Learned estimates of DFT results for known or invented materials (not simulated directly)

Calculations on amorphous Ge12Ag5Te83 with ML-r²SCAN+rVV10 (remark: a learned potential made the glass) yield an energy of formation of 0.10 eV/atom.

Calculations on amorphous Ti-Ga-Te (27 at.% Ga and 25 at.% Te, balance Ti) with ML-r²SCAN+rVV10 (remark: a learned potential made the glass) yield an energy of formation of -0.36 eV/atom.

With ML-r²SCAN+rVV10, we obtain for amorphous In46Al34Ga20 oxide (remark: a learned potential made the glass) an energy of formation of -2.30 eV/atom.

Calculations on amorphous magnesium lanthanum hafnium oxide (Mg0.42La0.3Hf0.28O1.43) with ML-r²SCAN+rVV10 (remark: a learned potential made the glass) yield an energy of formation of -3.43 eV/atom.

Calculations on amorphous Ni at 3.534 g/cm³ with ML-r²SCAN+rVV10 (remark: a learned potential made the glass) yield an energy of formation of 0.36 eV/atom.

With ML-r²SCAN+rVV10, we obtain for amorphous (Ti0.92Ge0.08)O2 (remark: a learned potential made the glass) an energy of formation of -3.16 eV/atom.

Calculations on amorphous Zr79Ta13La8 oxide with ML-r²SCAN+rVV10 (remark: a learned potential made the glass) yield an energy of formation of -3.60 eV/atom.

With ML-DFT-r2SCAN, we obtain for amorphous Si41Zr33Fe26 (remark: a learned potential made the glass) an energy of formation of -0.42 eV/atom.